Estimates, from a fitted model

# ML-estimated room-temperature thermal conductivity [W/(m K)]; ML-estimated Debye temperature Θ_D [kelvin]; ML-estimated bulk modulus [GPa]; ML-estimated mean atomic volume [Å³]
Al7Ge9C3N15, 11, 570, 120, 12.97
Pb0.552Cd0.273Sr0.14Ba0.035F2, 0.68, 240, 62, 15.79
monoclinic MnAsO3 [#12], 3.1, 380, 90, 13.08
trigonal Cs3La2Cl3F6 [#164], 1.1, 200, 27, 24.9
Zr2Cr4Cd2Si5Ge, 3.1, 430, 130, 15.29
BeAl1.97Cr0.03O4, 27, 1000, 240, 8.20
Cr0.9Mn0.1, 19, 570, 160, 12.08
orthorhombic K2O3 [#36], 1.6, 280, 30, 17.79
Tl3Ag3Sn8Se2S9, 0.37, 170, 32, 25.2
corundum-type cobalt(III) oxide, 18, 650, 240, 8.81
Re3S4Cl, 2.3, 190, 26, 21.0
Ge4Fe5, 3.6, 380, 140, 13.10
Y7Lu3Ge4O23, 3.0, 450, 140, 13.31
AgSbO2, 1.3, 210, 42, 16.15
RbCa2Cl5, 1.4, 220, 20, 30.9
Lu4PdO7, 3.4, 370, 160, 12.70
Fe3Ge2Te6, 1.7, 170, 35, 24.8
MgZnTe2, 4.4, 210, 43, 30.5
LaGaTe3, 0.8, 190, 41, 31.9
NaSb4Cd3, 1.4, 160, 36, 28.9
KNi0.05Zn0.95F3, 4.9, 440, 79, 13.28
HgNb4O8, 2.1, 410, 160, 12.85
Ba0.9Ca1.1C2O6, 1.7, 380, 59, 13.19
HfI1.2Cl2.8, 0.9, 130, 14, 32.0
cubic Cd0.22Mn0.78Te [#216], 2.2, 150, 37, 31.1
Ca0.72Sr0.28F2, 4.1, 450, 77, 14.25
Zr0.28Ti0.72MnSb, 6.0, 330, 90, 18.07
AlSe, 14, 240, 30, 24.3
Li6ZrBeI12, 0.53, 150, 14, 32.1
orthorhombic V4SnSe4 [#55], 2.0, 280, 70, 18.74
Ga3Br0.1855Cl3.5245O0.22, 1.0, 170, 16, 26.7
Ba2SrIn2P4, 1.3, 250, 45, 28.0